At the ML-r²SCAN+rVV10 with HSE06 band edges level, V on As's site in InGa2As3 (space group Cc) (remark: further charges may be stable) shows an ε(0/1−) − Ev of 0.5 eV.
According to ML-HSE06, O vacancy in CsNa4NbO5 (space group P-1) (remark: further charges may be stable) has an ε(0/1−) − Ev of 4.7 eV.
At the ML-HSE06 level, the V(S) defect in Cs3Bi2Cu3S6 (space group C2/m) (remark: further charges may be stable) shows an ε(0/1−) − Ev of 1.3 eV.
According to ML-HSE06, the V(P) defect in BPO4 (boron phosphate) (space group C2/m) (remark: further charges may be stable) has an ε(0/1−) − Ev of 3.5 eV.
At the ML-HSE06 level, the Tc(Ti) defect in Ca2Ti3O8 (space group C2/m) (remark: further charges may be stable) shows an ε(0/1−) − Ev of 3.3 eV.
At the ML-r²SCAN with HSE06 band edges level, the N(O) defect in Sr2(Se2O5)(SeO3) (space group P-1) (remark: further charges may be stable) shows an ε(0/1−) − Ev of 2.3 eV.
According to ML-r²SCAN with HSE06 band edges, the F(O) defect in C15H12MoN2O6 (space group P-1) (remark: further charges may be stable) has an ε(0/1−) − Ev of 3.3 eV.
At the ML-r²SCAN with HSE06 band edges level, the Mg(Ba) defect in BaY2Si2O7F2 (space group P-1) (remark: further charges may be stable) shows an ε(0/1−) − Ev of 6.0 eV.
At the ML-r²SCAN with HSE06 band edges level, the C(S) defect in KCoTiS3 (space group P2_1/m) (remark: further charges may be stable) shows an ε(0/1−) − Ev of 0.4 eV.
According to ML-HSE06, the Mn(Mo) defect in MoTe2 (molybdenum ditelluride) (space group P6_3/mmc) (remark: further charges may be stable) has an ε(0/1−) − Ev of 0.7 eV.
According to ML-DD-RSH-CAM, the V(F) defect in (SF3)(BF4) (trifluorosulfonium tetrafluoroborate) (space group R3m) (remark: further charges may be stable) has an ε(0/1−) − Ev of 8.4 eV.
At the ML-r²SCAN with HSE06 band edges level, the Fe(Zn) defect in ZnSbO3F (space group P-1) (remark: further charges may be stable) shows an ε(0/1−) − Ev of 4.0 eV.
According to ML-HSE06, the N(O) defect in AsO2 (arsenic dioxide) (space group C2) (remark: further charges may be stable) has an ε(0/1−) − Ev of 1.9 eV.
At the ML-HSE06 level, the Nb(Mo) defect in WMoSe4 (space group P-6m2) (remark: further charges may be stable) shows an ε(0/1−) − Ev of 0.1 eV.
At the ML-HSE06 level, the Li(Sr) defect in SrCuAs (space group P6_3/mmc) (remark: further charges may be stable) shows an ε(0/1−) − Ev of 0.0 eV.
At the ML-HSE06 level, As on Ge's site in SnGePdW4S11 (space group P1) (remark: further charges may be stable) shows an ε(0/1−) − Ev of 1.0 eV.